Surrogate-model predictions

At the ML-estimated r2SCAN+rVV10 level, zinc-blende BN(110)/CaIn₂P₂(0001) shows a work of separation (WoS) of 1.01 J/m^2. At the ML-estimated r2SCAN+rVV10 level, ZrW₂(100)/Ni(100) shows a work of separation (WoS) of 4.98 J/m^2. At the ML-estimated r2SCAN+rVV10 level, Ta₂C(101̄0)/NaF(100) (remark: this method failed a lab check: work of separation) shows a work of separation (WoS) of 1.33 J/m^2. According to ML-estimated r2SCAN+rVV10, BaNb₇O₉(001)/ZrB₂(101̄1) has a work of separation (WoS) of 1.82 J/m^2. At the ML-estimated r2SCAN+rVV10 level, MoC(101̄0)/MnTe(0001) (remark: this method failed a lab check: work of separation) shows a work of separation (WoS) of 1.06 J/m^2. According to ML-estimated r2SCAN+rVV10, TiTc(100)/KCl(110) (remark: this method failed a lab check: work of separation) has a work of separation (WoS) of 0.54 J/m^2. According to ML-estimated r2SCAN+rVV10, Sc(0001) on a WC-terminated W₂C(110) (ζ-Fe2N type) substrate (remark: this method has passed no lab check, and failed one on pairs that react) has an interfacial cleavage energy of 4.36 J/m^2. According to ML-estimated r2SCAN+rVV10, P63/mmc Lu(10-11) on Fm-3m Rh2P(111) has a work of separation (WoS) of 3.87 J/m^2. At the ML-estimated r2SCAN+rVV10 level, Nb₃Al₂C(100)/KCl(100) (remark: this method failed a lab check: work of separation) shows a work of separation (WoS) of 0.59 J/m^2. At the ML-estimated r2SCAN+rVV10 level, LaBr₃(101̄0)/NaMgAs(101) shows a work of separation (WoS) of 0.43 J/m^2. At the ML-estimated r2SCAN+rVV10 level, CoSi(111)/CsICl₂(011̄2) (remark: this method failed a lab check: work of separation) shows a work of separation (WoS) of 1.3 J/m^2. According to ML-estimated r2SCAN+rVV10, Zn(0001) on a PdCoO₂(011̄2) (delafossite type) substrate (remark: this method has passed no lab check, and failed one on pairs that react) has an interfacial cleavage energy of 1.41 J/m^2. At the ML-estimated r2SCAN+rVV10 level, MnAl(001)/Cu₂ZnGeTe₄(001) (remark: this method failed a lab check: work of separation) shows a work of separation (WoS) of 2.17 J/m^2. According to ML-estimated r2SCAN+rVV10, P4/mmm MnIr(110) on Pm-3m Cu3Au(111) has a work of separation (WoS) of 3.51 J/m^2. At the ML-estimated r2SCAN+rVV10 level, Ti₂AlC(0001)/MgB₉N(0001) (remark: this method failed a lab check: work of separation) shows a work of separation (WoS) of 3.66 J/m^2. According to ML-estimated r2SCAN+rVV10, Ni₃S₂(101̄1)/As₂Te₃(100) (remark: this method failed a lab check: work of separation) has a work of separation (WoS) of 0.5 J/m^2.